# ML estimates

IrSn on CdS(10-10) was studied in ML-r²SCAN with HSE06 band edges (remark: this method failed a lab check), where its n-type Schottky barrier equals 0.34 eV.